Estimated by a model fitted to DFT

Calculations on cubic VFeSb(110) grown on tetragonal CuGaSe2(110) with ML-r2SCAN+rVV10 yield an interfacial work of separation of 2.06 J/m2.